Estimated by a model fitted to DFT

## cassiterite (SnO2), calcium on the tin site adjacent to manganese on the tin site
ML-estimated DFT-HSE06 results
complex binding energy (energy released on pairing) for Ca(Sn)⁻ + Mn(Sn)⁺ → (Ca(Sn)-Mn(Sn))⁰: 1.51 eV